Surrogate-model predictions

Compound; Functional; Remark; Work of separation [J m-2]
Ag₂ZnSnS₄(001) [I4̄2m]/Bi₂O₃(101̄) [P2₁/c] interface; ML-predicted r²SCAN+rVV10; -; 0.62
Pm-3m ScAl3(100) on F-43m TiCoSb(110); ML-predicted r²SCAN+rVV10; this method failed a lab check: work of separation; 2.59